ML-DFT (r2SCAN) gives CaY5Al4 (space group P4/mmm) a maximum plasma frequency of 2.78 eV.
ML-DFT (r2SCAN) predicts that TmZrPd6 (space group P4/mmm) has a maximum plasma frequency of 4.03 eV.
ML-DFT (r2SCAN) predicts that Ce5Y2Mg42Ga6 (space group P6/mmm) has a maximum plasma frequency of 2.59 eV.
ML-DFT (r2SCAN) predicts that CaCu2 (space group Cmcm) has a maximum plasma frequency of 5.76 eV.
ML-DFT (r2SCAN) predicts that MoTa4 (space group I4/m, tetragonal) has a maximum plasma frequency of 6.99 eV.
ML-DFT (r2SCAN) predicts that Zn12In3Ti (space group I4/mmm, tetragonal) has a maximum plasma frequency of 5.88 eV.
ML-DFT (r2SCAN) gives In3Au2Y2 (space group C2/m, monoclinic) a maximum plasma frequency of 4.37 eV.
ML-DFT (r2SCAN) gives Ba4Ge6Pt8WAu (space group P4mm, tetragonal) a maximum plasma frequency of 3.97 eV.
ML-DFT (r2SCAN) gives Zn3Hf2Sc3 (space group Immm, orthorhombic) a maximum plasma frequency of 3.76 eV.
ML-DFT (r2SCAN) gives Zn3Au4Ti (space group P4/mmm, tetragonal) a maximum plasma frequency of 6.07 eV.
ML-DFT (r2SCAN) predicts that InZn2Pt (space group C2/m, monoclinic) has a maximum plasma frequency of 6.77 eV.
ML-DFT (r2SCAN) gives ordered Ca4Al2Cu5Si2.5Sn0.5 (space group F222, orthorhombic) a maximum plasma frequency of 3.56 eV.
ML-DFT (r2SCAN) predicts that Zn9Au3Hf (space group C2/m, monoclinic) has a maximum plasma frequency of 5.37 eV.
ML-DFT (r2SCAN) gives ordered HfZnIn0.5Ga0.5 (space group P-6m2, hexagonal) a maximum plasma frequency of 4.65 eV.
ML-DFT (r2SCAN) gives Pd3Sn6Ni3Y2Ca (space group Pnma, orthorhombic) a maximum plasma frequency of 4.20 eV.
ML-DFT (r2SCAN) predicts that Ga2CoMg2 (space group C2/m, monoclinic) has a maximum plasma frequency of 4.48 eV.
ML-r2SCAN+rVV10 predicts that Pd5Ge4 (space group Cmce) has a maximum plasma frequency of 4.47 eV.
ML-DFT (r2SCAN) gives SRO (space group Cmmm, orthorhombic) a maximum plasma frequency of 3.09 eV.
ML-r2SCAN+rVV10 predicts that MgHf3P (space group P4/mbm, tetragonal) has a maximum plasma frequency of 3.63 eV.
ML-r2SCAN+rVV10 gives IrLa5Se4 (space group I4/mmm, tetragonal) a maximum plasma frequency of 3.51 eV.
ML-DFT (r2SCAN) gives InAgMg5 (space group P4/mmm, tetragonal) a maximum plasma frequency of 6.77 eV.
ML-DFT (r2SCAN) predicts that AlMn2N (space group R3m, rhombohedral) has a maximum plasma frequency of 3.00 eV.
ML-DFT (r2SCAN) predicts that La3Al3As2 (space group Cmcm) has a maximum plasma frequency of 2.59 eV.
ML-DFT (r2SCAN) predicts that Sc4GeN2S (space group P-6m2, hexagonal) has a maximum plasma frequency of 4.33 eV.